{"compound": "luzonite-type Ga3InN4", "system": "neutral indium vacancy defect (Vac_In), In-rich growth conditions", "method": "ML-DFT (r2SCAN)", "defect formation energy [eV]": 6.05}
{"compound": "Ca5Cr3O13", "space_group": "P1", "method": "ML-r2SCAN+U", "energy of formation [eV per atom]": -2.63}
{"compound": "AuSbN2(110) surface", "space_group": "I-42d", "method": "ML-DFT (r2SCAN)", "adsorption energy of F by r2SCAN [eV]": 0.03}
{"compound": "CsCuMgS2", "space_group": "Cmme", "method": "ML-r2SCAN+rVV10", "hole mass [m_e]": 1.33}
{"compound": "K5CuO2Se", "space_group": "P4/mmm", "method": "ML-hybrid DFT (HSE06)", "estimated band gap [eV]": 2.59}
{"compound": "GdScUO6", "space_group": "Pmmn", "method": "ML-hybrid DFT (HSE06)", "estimated band gap [eV]": 3.43}
{"compound": "Si2TeSe6", "space_group": "P-31m", "method": "ML-r2SCAN+rVV10", "estimated band gap [eV]": 0.60}
{"compound": "Sr3Te4Ge4", "space_group": "P-4m2", "method": "ML-DFT (r2SCAN)", "plasma frequency [eV]": 2.90}
{"compound": "HgSiN2(110) surface", "space_group": "Pna21", "method": "ML-DFT (r2SCAN)", "ionization potential [eV]": 5.34}
{"compound": "SmMoN3(100) surface", "space_group": "Pna21", "method": "ML-DFT (r2SCAN)", "surface energy [J/m²]": 1.34}
{"compound": "Nb3Ge/4H-SiC(0001) contact", "method": "ML-DFT (r2SCAN)", "interface energy [J/m²]": 1.72}
{"compound": "Cu2MgSiSe3S", "space_group": "Cm", "system": "lithium atom occupying a magnesium lattice site (Li_Mg), in the growth limit that most favours this defect", "method": "ML-r2SCAN with HSE06 band edges", "remark": "further charges may be stable", "formation energy with Fermi level in mid gap [eV]": -0.32}